A fitted model's guesses for known or invented materials.

With ML-r2SCAN + SOC, we obtain for AgGaNi2Se4 (I-42m) a r2SCAN gap with the coupling of 0.2 eV.
With ML-r2SCAN + SOC, we obtain for Ba2La(BO3)2Cl (P21/m) a r2SCAN gap with the coupling of 4.7 eV.
Calculations on BaMgS3Zn (Cmcm) with ML-r2SCAN + SOC yield a r2SCAN gap with the coupling of 2.6 eV.
With ML-r2SCAN + SOC, we obtain for Cu3Se2Tl (C2/m) a r2SCAN gap with the coupling of 0.3 eV.
Calculations on AuP2S5Sn (P3) with ML-r2SCAN + SOC yield a r2SCAN gap with the coupling of 0.7 eV.
With ML-r2SCAN + SOC, we obtain for Ca2ClGe12H9N2Zn (P-1) a r2SCAN gap with the coupling of 1.2 eV.
With ML-r2SCAN + SOC, we obtain for AuS3Se2Sn2Th (P-1) a r2SCAN gap with the coupling of 0.9 eV.
Calculations on Au2O7S2 (P4_2/n) with ML-r2SCAN + SOC yield a r2SCAN gap with the coupling of 1.7 eV.
With ML-r2SCAN + SOC, we obtain for Au3Er6Ge2MgS17 (P3) (remark: 4f levels left out) a r2SCAN gap with the coupling of 0.4 eV.
Calculations on Cl4Ge (I4_1/a) with ML-r2SCAN + SOC yield a r2SCAN gap with the coupling of 4.2 eV.
Calculations on C2H12ZrN2O11Se3 (Cc) with ML-r2SCAN + SOC yield a r2SCAN gap with the coupling of 4.5 eV.
Calculations on Ba2Cl6KNa (R3) with ML-r2SCAN + SOC yield a r2SCAN gap with the coupling of 5.8 eV.